Machine-learning estimates, not calculations

{"formula": "Im-3m Li(110) on a Cmce CoGe2(111) substrate", "xc": "ML-estimated r2SCAN+rVV10", "work of separation [J m⁻²]": 2.04}
{"formula": "Cmcm SrSn(111) on a Pm-3m ThTe(110) substrate", "xc": "ML-estimated r2SCAN+rVV10", "work of separation [J m⁻²]": 1.47}
{"formula": "Fm-3m Cu(111) on Pnma Ni2Ge(101)", "xc": "ML-estimated r2SCAN+rVV10", "work of separation [J m⁻²]": 3.05}
{"formula": "Fd-3m Si(100) on a P42/mnm CoF2(100) substrate", "xc": "ML-estimated r2SCAN+rVV10", "work of separation [J m⁻²]": 1.71}
{"formula": "P42/mnm V8N(100) on a Fm-3m ZrO2(110) substrate", "xc": "ML-estimated r2SCAN+rVV10", "remark": "this method failed a lab check: work of separation", "work of separation [J m⁻²]": 2.6}
{"formula": "P-31m Ta2N(11-2-1) on a P4/mmm TaRu(110) substrate", "xc": "ML-estimated r2SCAN+rVV10", "work of separation [J m⁻²]": 4.62}
{"formula": "Cu(111)/Y-terminated aluminium diboride-type YB2(0001)", "xc": "ML-estimated r2SCAN+rVV10", "remark": "this method has passed no lab check, and failed one on pairs that react", "work of separation [J m⁻²]": 2.96}
{"formula": "Pnma Pt2Ge3(100) on an I41/amd TbVO4(100) substrate", "xc": "ML-estimated r2SCAN+rVV10", "remark": "this method failed a lab check: work of separation", "work of separation [J m⁻²]": 1.12}
{"formula": "Pm-3m ErMg(110) on a Fm-3m LiF(100) substrate", "xc": "ML-estimated r2SCAN+rVV10", "remark": "this method failed a lab check: work of separation", "work of separation [J m⁻²]": 0.52}
{"formula": "P-6m2 MoP(10-11) on a P-3m1 Ag2BaS2(10-11) substrate", "xc": "ML-estimated r2SCAN+rVV10", "remark": "this method failed a lab check: work of separation", "work of separation [J m⁻²]": 1.49}
{"formula": "R-3 BiI3(0001) on a C2/c ZrMo2O8(20-1) substrate", "xc": "ML-estimated r2SCAN+rVV10", "work of separation [J m⁻²]": 0.28}
{"formula": "Pnma IrGe(001) on an I-42d AgAlSe2(103) substrate", "xc": "ML-estimated r2SCAN+rVV10", "remark": "this method failed a lab check: work of separation", "work of separation [J m⁻²]": 1.6}
{"formula": "C2/m NbSb2(001) on a Fm-3m Ag(110) substrate", "xc": "ML-estimated r2SCAN+rVV10", "work of separation [J m⁻²]": 1.89}
{"formula": "Pm-3n Mo3Ge(100) on P42/mnm TaO2(110)", "xc": "ML-estimated r2SCAN+rVV10", "work of separation [J m⁻²]": 2.43}
{"formula": "P42/mnm MoO2(101) on P-3m1 SrMg2Sb2(10-11)", "xc": "ML-estimated r2SCAN+rVV10", "remark": "this method failed a lab check: work of separation", "work of separation [J m⁻²]": 1.34}
{"formula": "I4/mcm Ni2B(110) on a Fm-3m LiF(100) substrate", "xc": "ML-estimated r2SCAN+rVV10", "remark": "this method failed a lab check: work of separation", "work of separation [J m⁻²]": 0.57}
{"formula": "Im-3m W(100) on Pnma Cr3C(010)", "xc": "ML-estimated r2SCAN+rVV10", "work of separation [J m⁻²]": 6.52}
{"formula": "Fm-3m NaF(100) on an I4/mcm RbN3(101) substrate", "xc": "ML-estimated r2SCAN+rVV10", "work of separation [J m⁻²]": 0.21}
{"formula": "Na(110) on SrF2(110) (fluorite structure)", "xc": "ML-estimated r2SCAN+rVV10", "remark": "this method failed a lab check: a work of adhesion's change between two substrates", "work of separation [J m⁻²]": 0.46}
{"formula": "Cmcm TaB(010) on Fd-3m Fe3O4(110)", "xc": "ML-estimated r2SCAN+rVV10", "work of separation [J m⁻²]": 3.84}
{"formula": "Pm-3m NbO(100) on a P4/mmm BaNb4O6(001) substrate", "xc": "ML-estimated r2SCAN+rVV10", "work of separation [J m⁻²]": 3.94}
{"formula": "I4/mmm WSi2(110) on a Pnnm InS(010) substrate", "xc": "ML-estimated r2SCAN+rVV10", "remark": "this method failed a lab check: work of separation", "work of separation [J m⁻²]": 1.62}
{"formula": "Sn(100)/Sr-terminated orthorhombic perovskite-type SrSnO3(010)", "xc": "ML-estimated r2SCAN+rVV10", "remark": "this method failed a lab check: a work of adhesion's change between two substrates", "work of separation [J m⁻²]": 0.75}
{"formula": "P-3m1 Ni2In3(10-10) on a Pnnm CaBr2(100) substrate", "xc": "ML-estimated r2SCAN+rVV10", "remark": "this method failed a lab check: work of separation", "work of separation [J m⁻²]": 0.36}
{"formula": "Fm-3m Al(100) on a Pm-3m NbRh3(110) substrate", "xc": "ML-estimated r2SCAN+rVV10", "work of separation [J m⁻²]": 5.14}
{"formula": "Pm-3m BaZrO3(110) on an I-42d ZnSnAs2(110) substrate", "xc": "ML-estimated r2SCAN+rVV10", "work of separation [J m⁻²]": 1.12}
{"formula": "Pm-3m TiRu(111) on a F-43m AlSb(111)B substrate", "xc": "ML-estimated r2SCAN+rVV10", "remark": "this method failed a lab check: work of separation", "work of separation [J m⁻²]": 3.83}
{"formula": "Fd-3m Co3O4(110) on a Pnnm InS(100) substrate", "xc": "ML-estimated r2SCAN+rVV10", "work of separation [J m⁻²]": 0.97}
{"formula": "Fm-3m Yb(111) on a P6222 TaGe2(10-10) substrate", "xc": "ML-estimated r2SCAN+rVV10", "work of separation [J m⁻²]": 2.45}
{"formula": "P21/m HfS3(001) on an I-42d AgInSe2(110) substrate", "xc": "ML-estimated r2SCAN+rVV10", "work of separation [J m⁻²]": 0.18}
{"formula": "I-4 Zr3Te(110) on an Amm2 KNbO3(010) substrate", "xc": "ML-estimated r2SCAN+rVV10", "remark": "this method failed a lab check: work of separation", "work of separation [J m⁻²]": 1.89}
{"formula": "P63/mmc Pm(0001) on a P63/mmc Ta2GaC(0001) substrate", "xc": "ML-estimated r2SCAN+rVV10", "work of separation [J m⁻²]": 3.44}